Ba8C3OSi4 in R-3m, #166 by ML-r²SCAN -> cell volume per atom 29.4 Å³ per atom
GaAs(110) (F-43m) on top of MoSi2(101) (I4/mmm) by ML-r²SCAN+rVV10 -> shortest nearest-neighbour distance across the interface 2.30 angstrom